Neural-network predictions for real and hypothetical materials

monolayer PtSe2/Ti(0001) interface
functional: ML-r2SCAN+rVV10
unrelaxed work of separation W_sep: 3.93 J/m²

monolayer SnS/Fe(110) interface
functional: ML-r2SCAN+rVV10
unrelaxed work of separation W_sep: 3.09 J/m²

monolayer MoS2/VN(100) interface
functional: ML-r2SCAN+rVV10
unrelaxed work of separation W_sep: 0.68 J/m²

monolayer SnS/Re(10-10) interface
functional: ML-r2SCAN+rVV10
unrelaxed work of separation W_sep: 3.11 J/m²